HfSe3 bilayer by ML-r²SCAN+rVV10 (remark: this method failed a lab check) => ideal work of separation 0.339 J/m2
lanthanum lutetium oxide (space group Ibca) by ML-HSE06 (remark: without LO-TO splitting) => maximum zone-center phonon frequency (no LO-TO splitting) 593 cm-1
intermetallic La2Pd9Zn (space group P4/mmm) by ML-r2SCAN => bulk modulus B 130 GPa
Ba3Bi2Te6 (barium bismuth telluride) (space group R-3m), (0001)-oriented surface by ML-r²SCAN+rVV10 => valence band maximum below the vacuum level 5.84 eV